Neural-network predictions for real and hypothetical materials:

Calculations on hexagonal Ge3 Mn1 Ta5(10-10) (P6_3/mcm) with ML-RPBE yield a CO adsorption energy (RPBE) of -1.78 eV. Calculations on LiYTeS (C2/m) with ML-r2SCAN (remark: without LO-TO splitting) yield a top zone-centre optical mode of 328 cm-1.